Estimates, from a fitted model

ML-estimated band gap [eV]
Sb₀.₉₂Bi₀.₀₈I₃: 2.01
Cs3Ca0.95Sr0.05MnN3: 0.90
EuZn₂P₁.₈As₀.₂: 1.26
Ag₁.₈Cu₀.₂HgI₄: 2.17
GdLaOSSe: 2.57
Ca₂O₄V (I4/mmm, no. 139): 0.44
NaZr0.95Ti0.05BiO4: 3.35
Y₀.₀₄Co₀.₉₆O: 2.82
Ag₂Ge₀.₉₆Si₀.₀₄S₃: 2.04
Be₀.₄₃Cd₀.₅₇Te: 2.41
Na₂HgS₂ (I4/mmm, no. 139): 2.53
Sr₃Si(SbSe₄)₂: 1.35
GeS₀.₉Se₀.₁: 1.55
NaInGeS4: 2.98
Ba₀.₉Cd₀.₁O₃Ti: 3.33
PbSe₀.₀₅S₀.₉₅: 0.45
PbAu₃S₆: 1.12
Ag₆Cu(TeO₅)₂: 1.70
Cs₂Zn(SnTe₃)₂: 1.06
BaCd₃(SeCl₂)₂: 2.88
MgAl₂Te₄: 2.67
BaNb₂P₂Pb₃O₁₅: 3.33
Lu2CrFeOsO8: 0.96
EuGeAg2Se4: 1.76